Estimates, from a fitted model

For each compound: ML-estimated thermal conductivity [W m⁻¹ K⁻¹]; ML-estimated melting point [kelvin]; ML-estimated bulk modulus K [GPa]; ML-estimated Debye temperature θ_D [K]
Ca0.97Mg0.03CO3 is 2.35 1345 72 502
rubidium indium arsenide (Rb3In2As3) (P2_1/m) is 1.35 1026 22 161
Rb3PTe4 is 0.70 839 12 114
CeOSbSe1.7S0.3 is 0.66 1344 65 219
K3Ni3Sb4 is 11.7 1027 30 182
aluminum indium arsenide (Al0.61In0.39As) is 7.4 1409 71 313
thallium silver selenide (TlAg9Se5) is 0.194 1001 54 145
silver hexafluorophosphate is 0.84 418 21 189
Cr0.95Yb0.05BO3 is 16.1 1862 200 757
manganese aluminum antimonide (Mn4Al5Sb) is 9.5 1411 90 422
thallium aluminum sulfide (TlAlS2) is 1.05 1148 33 200
barium indium arsenide (Ba7In4As9) is 1.03 1407 40 207
K3SeF is 1.47 1051 25 266
SrCdSiSe4 is 0.78 1259 39 212
Sc0.63Yb1.37Si2O7 is 3.98 2143 160 532
Zn8Sn3Ge is 26.8 661 60 260
Nd2CdP2O9 (Pnma) is 1.65 1675 110 430
gallium aluminum platinum oxide (Ga6Al2PtO8) is 5.9 1838 170 490
barium erbium lanthanum oxide (Ba4ErLa3O10) is 1.01 2097 90 321
Eu4Mg6Ge5 is 2.51 1393 47 291
CsMnSbTe3 is 0.60 906 16 130
CdMg2Ba4SnP6 is 0.99 1445 44 271
Sn0.9768Si0.0302Te2 is 0.96 812 27 152
ZrZnS3 is 1.84 1397 51 289
calcium gallium arsenide (Ca3GaAs3) is 1.81 1553 51 304
CrAs2WO9 is 3.17 1272 57 386
barium bismuth phosphide (Ba3BiP) is 0.82 1453 29 150
zinc hydride is 5.01 417 23 326
zinc indium gallium sulfide (Zn0.365In0.0272Ga0.4258S) is 3.37 1379 55 310
barium praseodymium magnesium oxide (BaPr2MgO5) is 1.81 2035 120 396
lanthanum praseodymium nickel oxide (La5PrNi2O11) is 2.05 2224 130 377
strontium potassium phosphide (SrKP) is 1.76 1335 31 253